At the ML-r2SCAN+rVV10 level, BaSnO₃ (110) covered by ZrSe₃ (001), lattice match 2 shows a dipole-induced potential shift at the interface of -0.21 eV.

According to ML-r2SCAN meta-GGA, orthorhombic Ca₆Mg₇F₂₆ in Immm has a mean longitudinal optical phonon energy of 52.6 meV.